Compound & Symmetry & Theory & Shear modulus of elasticity [GPa] \\
\hline
Mg$_4$Ti$_9$CoNiPt$_9$ & P4/mmm & ML-r2SCAN & 63 \\